Approximate values from a learned model for known or invented materials (not calculations).

ML-r2SCAN+rVV10 run on VNaK2Te2Se2 (space group Fdd2), neutral Va_Na center, at the Na-rich extreme finished: E_form = 2.7 eV
ML-r²SCAN run on Pt2Ce (space group Fd-3m), neutral v_Pt center, at the Pt-rich extreme finished: E_form = 2.7 eV
ML-r²SCAN run on Ga2Zn11Al6Ca4 (space group Fmmm), neutral v_Zn center, at the Zn-rich extreme finished: E_form = 0.5 eV
ML-r²SCAN run on FeVO4 (space group Imma), neutral O vacancy, O-rich finished: E_form = 3.0 eV
ML-r²SCAN run on Cr7W (space group P-6m2), neutral v_Cr center, at the Cr-rich extreme finished: E_form = 2.3 eV
ML-r²SCAN run on Ni7LaO12 (space group Im-3), neutral v_O center, at the O-rich extreme finished: E_form = 2.1 eV
ML-r²SCAN run on GaCdAsS (space group R3m), neutral v_Cd center, at the Cd-rich extreme finished: E_form = 2.8 eV
ML-r²SCAN run on AgCoTi2CaO7 (space group Pna21), neutral v_O center, at the O-rich extreme finished: E_form = 2.7 eV